Output of a DFT surrogate for known or invented materials.

compound, space group, case, method, remark, result
Br₄DyI₂Tb, C2/m, -, ML-r2SCAN meta-GGA, -, electronic permittivity 3.57
CaHKS(112̄0) surface, R3m, from the bulk band edges, ML-r²SCAN+rVV10, -, ionization potential 4.56 eV
amorphous 77.9Ta₂O₅-14.4La₂O₃-7.7TiO₂ (mol%), -, -, ML-r²SCAN with HSE06's shift, a learned potential made the glass; this method failed a lab check, estimated Tauc gap 4.67 eV
Hf₃N₂Si, P6₃/mmc, -, ML-r2SCAN meta-GGA, -, resistivity at 300 K 39.2 μΩ cm